Estimates, from a fitted model

# ML-estimated volume per atom [Å³]; ML-estimated coefficient of thermal conductivity [W/(m K)]
TeP: 26.3 2.81
K$_{4}$Hf$_{3}$S$_{14}$: 24.3 1.78
La0.04Gd1.96SO2: 17.25 5.3
CoEu$_{2}$YbB$_{5}$O$_{13}$: 10.48 4.89
Ba$_{2}$GeCl$_{2}$O$_{3}$: 21.2 1.78
HgV$_{2}$Sr$_{2}$Na$_{4}$S$_{10}$: 23.4 0.71
BaTe0.25Se0.75: 37.1 3.28
Pb1.83Mg0.4Nb1.6O6.39: 13.78 1.06
Gd$_{6}$Fe$_{2}$Si$_{6}$Ir$_{3}$: 18.86 6.7
C10H3Br2Cl2IP2: 18.09 2.30
CrFeF$_{5}$: 12.64 2.45
YbH$_{2}$ISe$_{2}$: 22.1 1.42
Cs$_{3}$PSe$_{4}$: 38.0 0.59
Zn$_{5}$MgS$_{6}$: 20.2 5.5
BiBaBrO$_{2}$: 22.8 1.14
ScOsSe: 18.34 6.5